Estimates for ideal, clean interfaces

Q: What does ML-r²SCAN+rVV10 give for cubic TiN(100) on hexagonal Ti2AlC(0001)?
A: The work of separation is 3.05 J/m2.

Task: estimate the ML-r²SCAN+rVV10 result for perovskite YScO3(110) on fluorite ThO2(110).
Answer: work of separation 1.36 J/m2

Q: What does ML-r²SCAN+rVV10 give for Pm-3m SmRh(111) on P3121 GeO2(01-11) (remark: this method failed a lab check: work of separation)?
A: The work of separation is 3.46 J/m2.

Task: estimate the ML-r²SCAN+rVV10 result for P63/mmc C(0001) on Pnma Co2Si(101).
Answer: work of separation 0.79 J/m2

Q: What does ML-r²SCAN+rVV10 give for Re(0001) in contact with TiAl-ended Ti3AlC(111) (remark: this method has passed no lab check, and failed one on pairs that react)?
A: The work of separation is 5.19 J/m2.

Task: estimate the ML-r²SCAN+rVV10 result for Pb(111) in contact with Mo-ended Mo2B(001) (remark: this method has passed no lab check, and failed one on pairs that react).
Answer: work of separation 2.53 J/m2

Task: estimate the ML-r²SCAN+rVV10 result for orthorhombic Y3Ge4(001) on trigonal Ta2C(10-10).
Answer: work of separation 3.44 J/m2

Q: What does ML-r²SCAN+rVV10 give for fcc Au(100) on chalcopyrite AgGaTe2(110) (remark: this method failed a lab check: work of separation)?
A: The work of separation is 1.26 J/m2.

Task: estimate the ML-r²SCAN+rVV10 result for Pm-3m Sc3InN(111) on I4/mmm Rb2CaH4(001) (remark: this method failed a lab check: work of separation).
Answer: work of separation 1.04 J/m2

Q: What does ML-r²SCAN+rVV10 give for orthorhombic CoAsS(010) on monoclinic Al2O3(100)?
A: The work of separation is 0.43 J/m2.

Q: What does ML-r²SCAN+rVV10 give for monoclinic Te2O5(100) on InSe(0001) (P-6m2)?
A: The work of separation is 0.31 J/m2.

Q: What does ML-r²SCAN+rVV10 give for bcc Na(100) on cementite-type Cr3C(001)?
A: The work of separation is 1.33 J/m2.

Task: estimate the ML-r²SCAN+rVV10 result for cubic Mo3Ge(110) on hexagonal CdS(11-20) (remark: this method failed a lab check: work of separation).
Answer: work of separation 2.28 J/m2

Task: estimate the ML-r²SCAN+rVV10 result for I41/amd YPO4(110) on P63/mmc K3As(0001).
Answer: work of separation 0.56 J/m2

Q: What does ML-r²SCAN+rVV10 give for cubic ScS(100) on orthorhombic BaCO3(101) (remark: this method failed a lab check: work of separation)?
A: The work of separation is 0.69 J/m2.

Task: estimate the ML-r²SCAN+rVV10 result for rhombohedral BaNiF6(10-10) on chalcopyrite CuAlTe2(110).
Answer: work of separation 0.79 J/m2

Q: What does ML-r²SCAN+rVV10 give for β-Mn-type Mo3Al2C(100) on tetragonal Sr2Nb5O9(001)?
A: The work of separation is 2.44 J/m2.

Q: What does ML-r²SCAN+rVV10 give for hexagonal Cd(10-10) on hexagonal VB2(10-11)?
A: The work of separation is 1.5 J/m2.

Task: estimate the ML-r²SCAN+rVV10 result for I4/mmm NbPd3(112) on Pnnm CaCl2(110) (remark: this method failed a lab check: work of separation).
Answer: work of separation 0.72 J/m2

Task: estimate the ML-r²SCAN+rVV10 result for rhombohedral Zr3O(0001) on orthorhombic Cr3C2(001).
Answer: work of separation 4.9 J/m2

Q: What does ML-r²SCAN+rVV10 give for tetragonal PtS(112) on β-TeO3(01-12)?
A: The work of separation is 1.87 J/m2.

Q: What does ML-r²SCAN+rVV10 give for Fm-3m Al(110) on I4/mmm OsAl2(110) (remark: this method failed a lab check: work of separation)?
A: The work of separation is 2.94 J/m2.

Task: estimate the ML-r²SCAN+rVV10 result for tetragonal MnIr(112) on orthorhombic Cu2GeTe3(121).
Answer: work of separation 2.27 J/m2

Q: What does ML-r²SCAN+rVV10 give for Rh(001) on Sn-ended Zr2SnC(0001) (211 MAX structure) (remark: this method has passed no lab check, and failed one on pairs that react)?
A: The work of separation is 4.05 J/m2.